Formula; Space group; Case; Functional; Remark; Result
amorphous Ge0.6Mg0.4S1.37N0.15 on 4H-SiC; -; -; ML-r2SCAN with hybrid band edges; "a learned potential made the glass; this method failed a lab check"; electron barrier 0.58 eV
RhTiB; Pmn2₁; -; ML-r2SCAN; -; shear modulus 116 GPa
amorphous Si53La39Sc8 oxynitride with 10% N; -; -; an ML model of a learned potential; -; density 4.31 g/cm³
Al0.125Ga0.875As/Al0.9375Ga0.0625Sb on Al0.25Ga0.75As(001); -; -; ML-HSE06 + SOC; this method failed a lab check; electron barrier from the first layer into the second -0.08 eV
Y17IrRu4Pt6Rh6Pb4; P1; -; ML-r2SCAN; -; plasma frequency 2.14 eV
baddeleyite-structured HfO₂(001) covered by Pd(001); -; -; ML-r2SCAN+rVV10 with HSE06 band edges; -; electron barrier 2.27 eV
Na₂Mn₃O₇(11̄0) surface; P1̄; -; ML-r2SCAN; -; ionization potential 4.44 eV
KCl; P4/nmm; -; ML-HSE06; -; estimated band gap 6.44 eV
In₀.₈₁₂₅Ga₀.₁₈₇₅As₀.₄₃₇₅P₀.₅₆₂₅/InAs₀.₃₁₂₅P₀.₆₈₇₅ heterojunction on InP(001); -; -; ML-HSE06 + SOC; this method failed a lab check; electron barrier from the first layer into the second 0.02 eV
Ta₂Ga₂WN(310) surface; P4₁32; -; ML-r2SCAN+rVV10; -; work function 4.24 eV
Nb₀.₀₃Ge₀.₂₇Te₀.₇ glass; -; -; ML-r2SCAN with HSE06's shift; "a learned potential made the glass; this method failed a lab check"; estimated Tauc gap 0.56 eV
Ga₄GeO₈; C2/m; Si_{Ga} defect; ML-HSE06; further charges may be stable; transition level above valence band (+1/0) 4.30 eV